Output of a DFT surrogate for known or invented materials:

ML-DFT (r2SCAN) run on BaIr2Ga9 (I4/m, no. 87) finished: compression modulus = 90 GPa
ML-DFT-PBEsol run on La3NiPt2 (Pnma, no. 62) finished: compression modulus = 74 GPa